Estimates from a network trained on simulations (not first-principles results)

Task: estimate the ML-DFT-r2SCAN result for a (331)-oriented Co7Br8 surface [Fm-3m].
Answer: DFT-r2SCAN adsorption energy of atomic oxygen 1.31 eV